These calculated values have been blurred a little, so none is exact

We ran approximate HSE06 on S on C's site next to S on C's site in cubic diamond (C) and found that its energy of the +1/0 transition below the conduction band bottom is 2.16 eV.

We ran approximate HSE06 on the N-on-O substitution as a nearest neighbour of an empty Al lattice site in α-Al2O3 (remark: N_O–v_Al(+2) can rearrange into a lower defect; N_O–v_Al(+1) can rearrange into a lower defect; N_O–v_Al can rearrange into a lower defect) and found that its transition level below conduction band (+2/+1) is 6.57 eV.